Output of a DFT surrogate for real and hypothetical materials (not first-principles results)

1. Nd3AlO6 in Cmc21, at 300 K: ML-r2SCAN+U isotopically pure lattice thermal conductivity 4.5 W/m-K
2. (Sr,Pr)O_x-inserted amorphous SiO2/HfO2 (inserted cations: 75% Sr, 25% Pr): ML-r2SCAN meta-GGA (remark: a learned potential made the glass; this method failed a lab check; the HfO2 is largely crystalline) threshold voltage shift -1.053 V
3. SrF2(111)/Cs2HgO2(110) heterostructure: ML-r2SCAN+rVV10 with HSE06 band edges barrier height for holes going from SrF2 to Cs2HgO2 -3.91 eV
4. Ga2In5IrO12 in P-1, carriers: electrons: ML-HSE06 with spin-orbit coupling where it matters, over all directions electron effective mass 0.255 m0
5. amorphous La65As26Ta9 oxide: ML-r2SCAN meta-GGA (remark: a learned potential made the glass) formation energy -3.17 eV/atom
6. AgBe2GaTe4 in I-42m, Te vacancy, in the growth that favours it most: ML-r2SCAN+rVV10 with HSE06 band edges (remark: further charges may be stable) E_form (E_F at midgap) 2.24 eV
7. Y2Ge in I212121, (012) surface: ML-BEEF-vdW, on RPBE's structures ΔE_ads of H* (DFT, BEEF-vdW) -1.09 eV
8. RbKCa2As2 in P4mm, Rb migration by the vacancy mechanism, charge: 3, path: the easiest: ML-HSE06 on a learned potential's paths E_mig 0.50 eV
9. TlLa2LiTe2Se2 in R-3m, temperature: 300: ML-r2SCAN meta-GGA average lattice thermal conductivity κ_L at 300 K without isotope scattering (Boltzmann transport equation, r2SCAN) 0.91 W/m-K
10. Ta2PbO6 in R-3m: ML-r2SCAN meta-GGA high-frequency dielectric constant ε_∞ (r2SCAN) 5.29
11. ScAl3 on BeTe(110): ML-r2SCAN with HSE06 band edges (remark: this method failed a lab check) n-type barrier height 1.56 eV
12. Ti2AlN/diamond(111): ML-r2SCAN with HSE06 band edges (remark: this method failed a lab check) n-type barrier height 4.24 eV